Values estimated by a neural network for materials that may not exist (not simulated directly):

CaCrSb [P4/nmm], Ge on Sb's site / ML-r²SCAN+rVV10 with HSE06 band edges (remark: further charges may be stable) / acceptor level (0/-) above E_v 0.07 eV
KBi2Se3Cl [P21/m], Pb on Bi's site / ML-DD-RSH-CAM (remark: further charges may be stable) / acceptor level (0/-) above E_v 0.25 eV
CuGaZrSe3 [Cmcm, #63], Ga-site vacancy (V(Ga)) / ML-HSE06 (remark: further charges may be stable) / acceptor level (0/-) above E_v 0.00 eV
Ag2TeO3 [P2_1/c, #14], Sb at the Te position (Sb(Te)) / ML-HSE06 (remark: further charges may be stable) / acceptor level (0/-) above E_v 0.70 eV
RuGe [P2_13, #198], In at the Ge position (In(Ge)) / ML-DD-RSH-CAM (remark: further charges may be stable) / acceptor level (0/-) above E_v 0.00 eV
CaGe2O5 [Pbam, #55], Li at the Ca position (Li(Ca)) / ML-DD-RSH-CAM (remark: further charges may be stable) / acceptor level (0/-) above E_v 2.42 eV
ordered SnTe0.5S1.5 [Cm, #8], N at the Te position (N(Te)) / ML-HSE06 (remark: further charges may be stable) / acceptor level (0/-) above E_v 0.60 eV
InGa7N8 [Cm], C on N's site / ML-HSE06 (remark: further charges may be stable) / acceptor level (0/-) above E_v 0.73 eV
BaGe2As2 [P4_2mc, #105], C at the As position (C(As)) / ML-HSE06 (remark: further charges may be stable) / acceptor level (0/-) above E_v 0.04 eV
LaTc8AsH6Se8O8 [C2/m, #12], H-site vacancy (V(H)) / ML-HSE06 (remark: further charges may be stable) / acceptor level (0/-) above E_v 0.56 eV
Sr2Mg2GeSi [P4mm, #99], Sr-site vacancy (V(Sr)) / ML-HSE06 (remark: further charges may be stable) / acceptor level (0/-) above E_v 0.00 eV
Cu2AlBS4 [I-4, #82], Al-site vacancy (V(Al)) / ML-HSE06 (remark: further charges may be stable) / acceptor level (0/-) above E_v 0.59 eV
ZnS [P6_3mc, #186], S-site vacancy (V(S)) / ML-HSE06 (remark: further charges may be stable) / acceptor level (0/-) above E_v 3.05 eV
Y2Hf2O5Se2 [I4/mmm, #139], C at the Se position (C(Se)) / ML-HSE06 (remark: further charges may be stable) / acceptor level (0/-) above E_v 1.34 eV
Pb2Al2O7 [C2/m], Ti on Al's site / ML-r²SCAN with HSE06 band edges (remark: further charges may be stable) / acceptor level (0/-) above E_v 2.50 eV
SrC6N8 [Imm2, #44], C-site vacancy (V(C)) / ML-r²SCAN with HSE06 band edges (remark: further charges may be stable) / acceptor level (0/-) above E_v 3.63 eV
MgAs4 [P41212], C on As's site / ML-HSE06 (remark: further charges may be stable) / acceptor level (0/-) above E_v 0.49 eV
Mg2Zn2S3Se [C2], As on Se's site / ML-r²SCAN+rVV10 with HSE06 band edges (remark: further charges may be stable) / acceptor level (0/-) above E_v 1.55 eV
Y2TiO5 [Pnma, #62], Zn at the Ti position (Zn(Ti)) / ML-r²SCAN with HSE06 band edges (remark: further charges may be stable) / acceptor level (0/-) above E_v 1.35 eV
SrMgGa2B2F16 [P3m1, #156], native F interstitial (F(i)) / ML-r²SCAN with HSE06 band edges (remark: further charges may be stable) / acceptor level (0/-) above E_v 3.18 eV
LaNbRh2Sb2 [Pmn2_1, #31], In at the Sb position (In(Sb)) / ML-HSE06 (remark: further charges may be stable) / acceptor level (0/-) above E_v 0.15 eV
K3BAs2 [C2/c, #15], K-site vacancy (V(K)) / ML-HSE06 (remark: further charges may be stable) / acceptor level (0/-) above E_v 0.26 eV
BaTi3W6Se21 [P2_1, #4], W-site vacancy (V(W)) / ML-r²SCAN+rVV10 with HSE06 band edges (remark: further charges may be stable) / acceptor level (0/-) above E_v 0.65 eV
ordered Cd0.5Zn0.5Se [Pmn2_1, #31], Li at the Zn position (Li(Zn)) / ML-DD-RSH-CAM (remark: further charges may be stable) / acceptor level (0/-) above E_v 0.14 eV
ordered Sc0.25Ga0.75N [Cm, #8], Mg at the Sc position (Mg(Sc)) / ML-DD-RSH-CAM (remark: further charges may be stable) / acceptor level (0/-) above E_v 0.97 eV
Ga2TeS2 [Cc, #9], P at the S position (P(S)) / ML-HSE06 (remark: further charges may be stable) / acceptor level (0/-) above E_v 0.53 eV
ordered BaSe0.5S0.5 [R-3m, #166], N at the S position (N(S)) / ML-r²SCAN+rVV10 with HSE06 band edges (remark: further charges may be stable) / acceptor level (0/-) above E_v 1.89 eV
ZrO2 [P2_1/c, #14], C at the O position (C(O)) / ML-HSE06 (remark: further charges may be stable) / acceptor level (0/-) above E_v 3.17 eV
As2Se3 [R3c, #161], Zr at the Se position (Zr(Se)) / ML-r²SCAN with HSE06 band edges (remark: further charges may be stable) / acceptor level (0/-) above E_v 1.26 eV
CdBa4O5 [I-4m2, #119], Na at the Cd position (Na(Cd)) / ML-HSE06 (remark: further charges may be stable) / acceptor level (0/-) above E_v 0.36 eV
NaNb3O8 [P21/m], La on Na's site / ML-r²SCAN with HSE06 band edges (remark: further charges may be stable) / acceptor level (0/-) above E_v 4.29 eV
CsTeO2F [P63cm], Cs vacancy / ML-HSE06 (remark: further charges may be stable) / acceptor level (0/-) above E_v 0.81 eV